Rough figures, taken from calculations and perturbed at random

4H-SiC (P63mc), As on Si's site next to Cl on C's site by approximate HSE (remark: As_Si–Cl_C(+4) may not be converged) => transition level ε(3+/4+) measured from the VBM 0.21 eV
InP, pair made of a substitutional Be impurity at the In site and a substitutional N impurity at the P site by approximate HSE => transition level ε(−/2+) measured from the VBM 0.02 eV
monoclinic HfO2 (No. 14), pair made of a substitutional Si impurity at the Hf site and a substitutional Ti impurity at the Hf site by approximate HSE (remark: some electrons of Si_Hf–Ti_Hf(-3) may be the host's own; Si_Hf–Ti_Hf(-4) may not be converged) => transition level ε(4−/3−) measured from the VBM 5.06 eV
zircon (O4SiZr), pair made of a substitutional P impurity at the Si site and a vacant Zr site by approximate HSE (remark: P_Si–v_Zr can rearrange into a lower defect) => transition level ε(3−/−) measured from the VBM 1.65 eV
2H-Se2W (No. 194), pair made of a substitutional Nb impurity at the W site and a vacant W site by approximate HSE => transition level ε(−/0) measured from the VBM 0.56 eV
low quartz (O2Si), pair made of a substitutional C impurity at the Si site and a substitutional Ga impurity at the Si site by approximate HSE (remark: the host may rearrange around C_Si–Ga_Si(+1)) => transition level ε(0/+) measured from the VBM -0.02 eV
Si, pair made of a substitutional Pt atom and a substitutional Se atom by approximate HSE => transition level ε(0/+) measured from the VBM 0.87 eV
monoclinic O2Zr, pair made of a substitutional C impurity at the O site and a substitutional C impurity at the O site by approximate HSE (remark: a level of C_O–C_O may be missing) => transition level ε(2+/4+) measured from the VBM 1.91 eV